These calculated values have been blurred a little, so none is exact

With approximate HSE06, we obtain for a defect pair of In replacing Hf and La replacing Hf (InHf–LaHf) in baddeleyite-type HfO₂ (remark: the host may rearrange around In_Hf–La_Hf(0)) a (0/-2) CTL above the VBM of 1.29 eV.